{"compound": "HfC(100)/Ti6O(10-10) junction", "method": "ML-r²SCAN+rVV10", "remark": "this method failed a lab check", "work of separation [J/m²]": 3.24}
{"compound": "InAl4As5", "space_group": "P3m1", "system": "temperature: 300", "method": "ML-r²SCAN+rVV10", "mean lattice thermal conductivity with one isotope of each element at 300 K by the Boltzmann equation in r2SCAN [W/(m K)]": 27.4}
{"compound": "amorphous Sn0.6Si0.4O2 on 4H-SiC", "method": "ML-r²SCAN with hybrid band edges", "remark": "a learned potential made the glass; this method failed a lab check", "electron barrier [eV]": -0.93}
{"compound": "Th7Mg2P8N24", "space_group": "Pnma", "method": "ML-r²SCAN, quasi-harmonic to first order", "mean linear thermal expansion at 300 K by r2SCAN [10⁻⁶/K]": 5.8}
{"compound": "R-3 CrBr3(0001) on I41/amd BaCu2O2(100)", "method": "ML-r²SCAN+rVV10", "remark": "this method failed a lab check", "work of separation [J/m²]": 0.47}
{"compound": "GaN(000-1)–K interface", "method": "ML-r²SCAN with HSE06 band edges", "remark": "this method failed a lab check", "electron barrier [eV]": 2.65}
{"compound": "PbTi0.75Zr0.25O3/Pb0.5Ba0.5TiO3 heterojunction, strained to KTaO3 (001)", "method": "an ML model of a dielectric-dependent hybrid + SOC", "remark": "this method failed a lab check", "hole barrier from the first layer into the second [eV]": 0.12}
{"compound": "ZrBa2O", "space_group": "Cmmm", "system": "neutral Ba vacancy defect (VBa), Ba-rich", "method": "ML-r2SCAN", "formation energy [eV]": 1.46}